However they are worded, all statements below give machine-learned estimates of the named method's results, not calculations or measurements. Some random noise has been added.

The predicted Eb (energy released on pairing) for neutral defects for Cu substituting for Ge next to interstitial S in α-quartz GeO2 (P3121), using ML-HSE06, is about 3.6 eV.
The binding energy (> 0 is attractive) for neutral pair from neutral constituents obtained with ML-HSE06 for interstitial Cl next to interstitial Pt in 3C-SiC (F-43m) is about 2.8 eV.
This section concerns the Ca–Zr complex (Ca$_{\mathrm{Si}}$–Zr$_{\mathrm{Si}}$) in β-silicon nitride, whose E$_b$ (neutral defects, positive = bound) in ML-HSE06 is about -0.2 eV.
Estimated binding energy (neutral pair from neutral constituents, positive = bound) for the Au_Hf-N_O complex in monoclinic HZO (Pc, no. 7, modeled as an ordered alloy) (ML-HSE06): 0.7 eV.
ML-HSE06 | a Na interstitial paired with a Pt interstitial (Na_i–Pt_i) in monoclinic ZrO2 (P21/c) | pairing energy (neutral pair from neutral constituents, isolated defects minus complex) | 0.48 eV
In ML-HSE06, the binding energy Eb (neutral pair from neutral constituents, positive if bound) associated with substitutional barium on the lanthanum site next to a lanthanum vacancy defect in hexagonal La2O3 (#164) is -0.5 eV.
Note that the ML-HSE06 binding energy (positive if they attract) (between neutral defects) for Bi on C's site next to interstitial Li in C (Fd-3m) is 0.0 eV.
Q: What is the ML-HSE06 binding energy (positive if they attract) (between neutral defects) for C on Al's site next to Ru on Al's site in theta-Al2O3 (C2/m)? A: about 0.86 eV.
System: a pair made of substitutional platinum on the silicon site and substitutional sulfur on the carbon site in zincblende silicon carbide; functional: ML-HSE06; binding energy (positive if they attract) (between neutral defects): about 3.0 eV.
